These calculated values have been blurred a little, so none is exact.

The approximate PBE0 prediction for the transition level above valence band (+1/0) of the H–Ti complex (H_i–Ti_Hf) in tetragonal HfSiO4 (#141) is 3.68 eV.
Within approximate PBE0, the transition level above valence band (+1/-1) for the H–Ca complex (H_i–Ca_Zr) in m-ZrO2 (remark: the host may rearrange around Ca_Zr–H_i(+1)) comes to about 1.62 eV.
The value we adopt for the approximate r²SCAN transition level above valence band (0/-1) of the vacancy–O complex (V_W–O_S) in 2H-WS2 (#194) is -0.67 eV.
For In0.1875Al0.8125Sb/In0.5625Al0.125Ga0.3125As (substrate: GaSb(110)), the approximate HSE06 + spin-orbit coupling hole barrier from the first layer into the second is about 0.32 eV.
The entry for Sb substituting for Si in plane 4 (site 1, 4 Si neighbors) at the a-Pt0.50Si0.50/Si interface, sample 1 records the approximate r2SCAN (VASP, relaxed, force limit: 0.015, k points: 4, spin orbit: False) segregation energy from the bulk as -0.4 eV.
Within the approximate r²SCAN approximation, the vacancy formation energy for diffusion of the Ru_Ti-V_Ti complex in hexagonal Ti (#194, hcp) takes the value about 1.92 eV.
The approximate r²SCAN prediction for the transition level above valence band (+1/-1) of the Na–Ge complex (Na_i–Ge_Si) in α-quartz SiO2 (#154) (remark: the host may rearrange around Ge_Si–Na_i(-1)) is about 4.46 eV.
